Calculated results with some random noise added

Within approximate HSE06, the S-on-N substitution adjacent to a single Zr atom replacing Al in wurtzite AlN is found to have a ε(0/-1) referenced to the valence band edge of 5.56 eV.

Within approximate HSE06, Hf replacing a Ga atom paired with N on the O site in monoclinic Ga2O3 is found to have an energy of the +2/+1 transition above the valence band top of 1.49 eV.

The V_O defect in the first coordination shell of an empty Si lattice site in zircon-type HfSiO4 was studied in approximate HSE06 (remark: the host may rearrange around v_O–v_Si(+1); v_O–v_Si can rearrange into a lower defect), where its thermodynamic charge transition level (+1/-2) from the valence band equals 2.48 eV.

The 1NN complex of N at a site normally held by O with substitutional C on the N site in orthorhombic Si2N2O was studied in approximate HSE06, where its +1/0 ionization level above the VBM equals 1.16 eV.

B on the Si sublattice with an empty Si lattice site as its nearest neighbour in 4H-SiC was studied in approximate HSE06 (remark: B_Si–v_Si(-4) may not be converged; B_Si–v_Si can rearrange into a lower defect), where its -3/-4 level relative to the VBM equals 2.86 eV.

One N atom in place of a host O atom immediately neighbouring one W atom in place of a host Hf atom in HfZrO4 (space group Pc) (an ordered alloy) was studied in approximate HSE06 (remark: a level of N_O–W_Hf may be missing), where its transition level above valence band (+1/0) equals 3.83 eV.

Within approximate HSE06, C on Si's site next to Sn on Si's site in α-quartz SiO2 (remark: the host may rearrange around C_Si–Sn_Si(-1); the host may rearrange around C_Si–Sn_Si(-2)) is found to have a transition level for -1/-2 relative to the VBM of 5.89 eV.

The V_La defect as a nearest neighbour of the H interstitial in rhombohedral LaAlO3 was studied in approximate HSE06 (remark: the host may rearrange around v_La–H_i(0)), where its ε(0/-2) above the valence band maximum equals 0.57 eV.

Within approximate HSE06, the Si vacancy in SiGe, ordered as zinc blende (the real alloy is random) is found to have a transition level above valence band (+1/0) of 0.05 eV.

Substitutional Be on the B site adjacent to an empty B lattice site in h-BN (space group P63/mmc) was studied in approximate HSE06 (remark: Be_B–v_B can rearrange into a lower defect), where its energy of the -1/-2 transition above the valence band top equals 3.09 eV.

Within approximate HSE06, interstitial H next to interstitial O in α-Al2O3 (remark: the host may rearrange around H_i–O_i(+3)) is found to have a +3/+2 thermodynamic level (from VBM) of 0.35 eV.

A vacant nitrogen site beside oxygen substituting for nitrogen in wurtzite GaN (space group P63mc) was studied in approximate HSE06, where its ε(+4/+2) − E_V equals -0.38 eV.

Within approximate HSE06, a nearest-neighbor pair of a V_Ga vacancy and a carbon atom occupying an arsenic site in zinc-blende GaAs (space group F-43m) (remark: C_As–v_Ga can rearrange into a lower defect) is found to have a transition level above valence band (-1/-2) of 0.81 eV.

Within approximate HSE06, molybdenum on the indium site in bixbyite In2O3 is found to have a ε(+3/+2) above the valence band maximum of 1.73 eV.

Gold at a silicon site in diamond cubic Si was studied in approximate HSE06 (remark: at or just beyond a band edge in HSE06), where its thermodynamic charge transition level (-1/-2) from the valence band equals 1.21 eV.

Within approximate HSE06, Be on Ga's site next to Zn on Ga's site in CuAu-I ordered InGaAs2 (space group P-4m2) (an ordered alloy) (remark: at or just beyond a band edge in HSE06) is found to have a transition level above valence band (0/-2) of 0.37 eV.

The first-neighbour pair formed by a vacant O site and substitutional Zr on the Y site in bixbyite Y2O3 was studied in approximate HSE06, where its transition level above valence band (+3/+2) equals 3.31 eV.

Within approximate HSE06, a nearest-neighbor pair of a H_i interstitial and a C_N substitution in β-Si3N4 is found to have a +2/0 level relative to the VBM of -0.28 eV.

C on O's site next to Ta on Hf's site in m-HfO2 was studied in approximate HSE06 (remark: the host may rearrange around C_O–Ta_Hf(+5); C_O–Ta_Hf(+5) may not be converged), where its transition level above valence band (+5/+4) equals 2.33 eV.

Nb on the W sublattice adjacent to P substituting for Se in 2H-WSe2 (space group P63/mmc) was studied in approximate HSE06, where its transition level for 0/-1 relative to the VBM equals -0.01 eV.

Within approximate HSE06, P on In's site next to Si on In's site in zinc-blende InP is found to have a position of the +3/+2 level above the VBM of 0.39 eV.

Substitutional F on the O sublattice next to N on the O site in monoclinic ZrO2 was studied in approximate HSE06, where its energy of the 0/-1 transition above the valence band top equals 5.06 eV.